ML-r2SCAN predicts that BaLaZn2Cu2Ge2 in P-42m, #111 has a plasma frequency ωp of 3.40 eV. ML-r²SCAN+rVV10 predicts that Y6PdSb2 in P-62m, #189 has a plasma frequency ωp of 2.11 eV. ML-r2SCAN predicts that Sr2Pd2Ge3 in Cmcm, #63 has a plasma frequency ωp of 2.97 eV. ML-r2SCAN predicts that Ba6PdPtAu in P-31c, #163 has a plasma frequency ωp of 1.99 eV. ML-r2SCAN gives ZrSc7Al6Cu2 in C2, #5 a plasma frequency ωp of 2.09 eV. ML-r2SCAN gives TaTi4As5Pt4C in Cm a plasma frequency ωp of 1.96 eV. ML-r2SCAN predicts that ordered Ag2Te0.5Se0.125S0.375 in Amm2, #38 has a plasma frequency ωp of 0.71 eV. ML-r2SCAN gives ZrPd3Zn2 in P4/mmm, #123 a plasma frequency ωp of 5.00 eV. ML-r2SCAN predicts that Mn6C2N in P-31m has a plasma frequency ωp of 2.94 eV. ML-r2SCAN predicts that Yb2Nb3SiB12Ru2 in C2/m, #12 has a plasma frequency ωp of 2.26 eV. ML-r2SCAN gives Ni8AgBe3Si4 in Pm-3m, #221 a plasma frequency ωp of 5.93 eV. ML-r2SCAN gives AgVF2 in R-3m, #166 a plasma frequency ωp of 4.08 eV.